crystal  space group  method  remark  top zone-centre optical mode [cm-1]
In$_9$Ni$_2$Te$_7$S$_6$  No. 12  ML-r²SCAN  without LO-TO splitting  311
CuNbWO6  R3  ML-r2SCAN+U  without LO-TO splitting  919
Al$_2$Ti$_3$Si$_2$O$_{13}$  No. 149  ML-r²SCAN  without LO-TO splitting  1058
Ba$_3$Sr$_2$Yb$_2$Cd$_4$MoO$_{18}$  No. 87  ML-r²SCAN  without LO-TO splitting  771
BaCa$_3$Te$_4$  No. 194  ML-r2SCAN+rVV10  without LO-TO splitting  220
CaSeO4  Cmcm  ML-r²SCAN  without LO-TO splitting  941
Ca$_2$YAlAg$_8$  No. 65  ML-r²SCAN  without LO-TO splitting  242
TlTi2F7  P2/m  ML-r2SCAN+U  without LO-TO splitting  595